| Crystal | Theory | Remark | Static relative permittivity |
|---|---|---|---|
| As₃₁S₅Si₆₄ glass | ML-r²SCAN | a learned potential made the glass | 13.4 |
| In₀.₆₈B₀.₃₂O₁.₅ glass | ML-r²SCAN | a learned potential made the glass | 12.9 |